Output of a DFT surrogate for known or invented materials (not calculations):

CdIn₄P₄S (R3m, no. 160)
functional: ML-r2SCAN+rVV10
mean acoustic wave velocity: 2.81 km s⁻¹

Al2SnSe (I-42d)
functional: ML-DFT-r2SCAN
mean acoustic wave velocity: 2.90 km s⁻¹

Y₂Mg₁₁Zn₈Ga₂ (P6, no. 168)
functional: ML-DFT-r2SCAN
mean acoustic wave velocity: 3.37 km s⁻¹

Al₂ON (R-3m, no. 166)
functional: ML-DFT-r2SCAN
mean acoustic wave velocity: 6.56 km s⁻¹

La₃Ga₂Cu₉Au₉Se₄ (P2₁2₁2, no. 18)
functional: ML-DFT-r2SCAN
mean acoustic wave velocity: 1.89 km s⁻¹

TiGe8 (I4/mmm)
functional: ML-DFT-r2SCAN
mean acoustic wave velocity: 3.22 km s⁻¹

ScMn₄Pt₁₂ (Im-3, no. 204)
functional: ML-DFT-r2SCAN
mean acoustic wave velocity: 2.41 km s⁻¹

Mg3Pd2Zr3 (P-62m)
functional: ML-DFT-r2SCAN
mean acoustic wave velocity: 2.46 km s⁻¹

IrVGe₄ (Cm, no. 8)
functional: ML-r2SCAN+rVV10
mean acoustic wave velocity: 3.40 km s⁻¹

TlPd₃S₄ (Cc, no. 9)
functional: ML-DFT-r2SCAN
mean acoustic wave velocity: 1.86 km s⁻¹

CuInHf₂O₈ (C2/c, no. 15)
functional: ML-DFT-r2SCAN
mean acoustic wave velocity: 3.36 km s⁻¹

Sc₅Rh₆Al (Cmmm, no. 65)
functional: ML-DFT-r2SCAN
mean acoustic wave velocity: 3.45 km s⁻¹

In₂Mg₆Ga₃ (Ibam, no. 72)
functional: ML-DFT-r2SCAN
mean acoustic wave velocity: 2.45 km s⁻¹

Ti₂CrAu₆ (P4₃32, no. 212)
functional: ML-DFT-r2SCAN
mean acoustic wave velocity: 2.08 km s⁻¹

LaPd₂SiSb (I4/mmm, no. 139)
functional: ML-DFT-r2SCAN
mean acoustic wave velocity: 2.65 km s⁻¹

Sr₃Pt₇Ag₂ (R-3m, no. 166)
functional: ML-DFT-r2SCAN
mean acoustic wave velocity: 2.23 km s⁻¹

Rb₆PaO₆ (R-3, no. 148)
functional: ML-DFT-r2SCAN
mean acoustic wave velocity: 2.05 km s⁻¹

Ta₄NiMn (P4/mmm, no. 123)
functional: ML-DFT-r2SCAN
mean acoustic wave velocity: 2.64 km s⁻¹

Al₂In₄Ge₃Pt₆ (P3m1, no. 156)
functional: ML-DFT-r2SCAN
mean acoustic wave velocity: 2.18 km s⁻¹

Lu₂TiNiC₄ (Immm, no. 71)
functional: ML-DFT-r2SCAN
mean acoustic wave velocity: 4.17 km s⁻¹

LaCuZn (Pnma)
functional: ML-DFT-r2SCAN
mean acoustic wave velocity: 1.79 km s⁻¹

YTa₂Zn₂₀ (Fd-3m, no. 227)
functional: ML-DFT-r2SCAN
mean acoustic wave velocity: 3.09 km s⁻¹

La3CoSn7 (Amm2)
functional: ML-DFT-r2SCAN
mean acoustic wave velocity: 2.50 km s⁻¹

Ba5Sr2ThPd14 (C2/m)
functional: ML-DFT-r2SCAN
mean acoustic wave velocity: 1.90 km s⁻¹